ML-r2SCAN+rVV10 predicts that amorphous C71H29 at 3.217 g/cm³ (remark: a learned potential made the glass) has a formation energy per atom of 0.4 eV/atom.
ML-r2SCAN+rVV10 gives SiO2-ZnO-HfO2 glass (molar ratio 46:29:25) (remark: a learned potential made the glass) an E of 87 GPa.
ML-HSE06 predicts that the (101) surface of LiTaSe3 [Pnma] (from the bulk band edges) has an ionization potential (IP) of 5.7 eV.
ML-r2SCAN with HSE06's shift gives amorphous Al60Zr26Y14 oxide (remark: a learned potential made the glass; this method failed a lab check) an estimated Tauc-plot optical bandgap of 5.6 eV.
ML-r2SCAN+rVV10 gives the (010) In6I13F surface [Cmc2_1] an ionization potential (IP) of 6.3 eV.
ML-r2SCAN+rVV10 with HSE06 band edges gives Pmn2_1 Cu3AsS4 (010) on I4_1/amd TiO2 (112) a valence-band edge of the film above that of the substrate of 2.7 eV.
ML-HSE06 + SOC gives a MgS1−xTex (x = 0.5625)/CdSe1−xTex (x = 0.875) heterostructure on a (110) CdTe substrate (remark: this method failed a lab check) a conduction-band edge of the second layer above that of the first layer of -0.6 eV.
ML-r2SCAN+rVV10 predicts that Ge4Se3S [P-1] has an estimated band gap of 1.1 eV.
ML-r2SCAN predicts that the (100) surface of SrSi2Y2O8 [Pnma] has an ionization potential (IP) of 6.3 eV.
ML-r2SCAN+rVV10 with HSE06 band edges predicts that P4/nmm BaHBr(101) on P4/n SrBr2(110) has a valence-band edge of the film above that of the substrate of 0.8 eV.
ML-HSE06 + SOC gives a GaP/InxGa1−xP (x = 0.6875) heterostructure on a (110) GaP substrate (remark: this method failed a lab check) a conduction-band edge of the second layer above that of the first layer of -0.5 eV.
ML-r2SCAN+rVV10 with HSE06 band edges predicts that the YTaO4 (−111) (M′-fergusonite type)/Pd (001) interface has an electron barrier height of 2.4 eV.
ML-r2SCAN+rVV10 with HSE06 band edges predicts that monolayer BiOI on NbS2 (remark: this method failed a lab check) has an electron barrier height of 1.3 eV.
ML-r2SCAN+rVV10 gives Zr2PTe [R3m] an estimated band gap of 0.0 eV.
ML-r2SCAN+rVV10 gives the (0001) As3C2S3 surface [P3m1] an ionization potential (IP) of 5.3 eV.
ML-r2SCAN gives AgIr3 [R-3m] an estimated band gap of 0.0 eV.
an ML model of a dielectric-dependent hybrid + SOC predicts that a KxAg1−xNbO3 (x = 0.5)/KNbO3 heterostructure on a (001) Sr0.5Pb0.5TiO3 substrate (remark: this method failed a lab check) has a conduction-band edge of the second layer above that of the first layer of -0.1 eV.
ML-r2SCAN gives the (10-10) GaInNb4C2 surface [P-6m2] a γ_surf of 2.0 J m-2.
ML-r2SCAN gives Al0.38Hf0.33Si0.29O0.78N0.69 glass (remark: a learned potential made the glass) a static dielectric constant of 13.
ML-r2SCAN+rVV10 predicts that V2O5 [Pmmn] has a direction-averaged phonon thermal conductivity of the isotopically pure crystal at 300 K from the Boltzmann transport equation with r2SCAN of 7 W/m·K.
an ML model of the study of adsorption in HSE06+D4 (starting from r2SCAN's structures) predicts that the (010) Hg2MgSe3 surface [Imm2] has an adsorption energy of fluorine from HSE06 with the D4 dispersion correction of 1.1 eV.
ML-r2SCAN predicts that YPtAl6 [P4/mmm] has an estimated band gap of 0.0 eV.
ML-r2SCAN+rVV10 predicts that the (100) Sb2GeO5 surface [C2/c] has a γ_surf of 0.3 J m-2.
ML-r2SCAN+rVV10 with HSE06 band edges gives the Nb (110)/BiOCl monolayer junction (remark: this method failed a lab check) an electron barrier height of -0.4 eV.